* KGeON in P212121: ML-hybrid DFT (HSE06) estimated E_gap 4.3 eV
* hexagonal HgCdTe₂ in P6̄2m, #189: ML-r2SCAN+rVV10, without spin-orbit coupling, over all directions average electron effective mass 0.07 m_0
* amorphous lanthanum hafnium oxynitride (La₀.₆₁Hf₀.₃₉O₁.₀₇₁N₀.₄₁₆): ML-r2SCAN with HSE06's shift (remark: a learned potential made the glass; this method failed a lab check) estimated optical band gap (Tauc) 3.4 eV
* monoclinic Ba₅(BiO₃)₃F in Cm, #8: ML-DFT (r2SCAN) heat of formation -2.4 eV atom⁻¹
* tetragonal CaSb₂O₄ in P4₂/mbc, #135, at 300 K: ML-DFT (r2SCAN) isotopically pure κ_ph 2.7 W/m·K
* CoAuS2 in R-3m: ML-hybrid DFT (HSE06) electronic contribution to the dielectric constant 11
* Cu5Ir8Rh3 in P-3m1: ML-DFT-PBEsol electron-phonon resistivity at 300 K 11 μΩ-cm
* GaP₀.₃₇₅As₀.₆₂₅/Al₀.₅Ga₀.₅As₀.₇₅P₀.₂₅, (001) orientation, at the in-plane lattice constant of InP: ML-HSE06 + spin-orbit coupling (remark: this method failed a lab check) E_c(Al₀.₅Ga₀.₅As₀.₇₅P₀.₂₅) - E_c(GaAs₀.₆₂₅P₀.₃₇₅) 0.2 eV
* orthorhombic Cs₂CuBr₃(100) surface in Pnma, #62, from the bulk band edges: ML-hybrid DFT (HSE06) ionization potential 4.8 eV
* LaCrO₃(100) deposited on cubic ZnS(110): ML-r2SCAN+rVV10 (remark: this method failed a lab check) work of separation 1.3 J/m2
* YCu₅ contact to AlN(101̄0): ML-r2SCAN with HSE06 band edges (remark: this method failed a lab check) Schottky barrier Φ_n 2.6 eV
* cubic Zr₂Ir₆Ti(111) surface in Fm3̄m, #225: ML-DFT (r2SCAN) work function Φ 4.9 eV